# Values estimated by a neural network for possibly hypothetical materials

Cs2MgAuAs in P63/mmc; ML-DFT (r2SCAN); static dielectric constant κ 12
NiO6V2 in C2/m, No. 12, vanadium-on-Ni antisite, in the growth that favours it most; ML-r2SCAN with HSE06 band edges (remark: further charges may be stable); midgap formation energy 0.2 eV